As a reference point, Ba1 O4 Tb2 has an ML-estimated refractive index of 2.01. As a reference point, Dy2Ru1.92V0.08O7 (Fd-3m) has an ML-estimated unit-cell parameter a of 11.5 Å. As a reference point, ZnMgHg2Se4 has an ML-estimated bandgap of 0.79 electron volts. As a reference point, As2 Pd5 has an ML-estimated Debye temperature θ_D of 169 kelvin.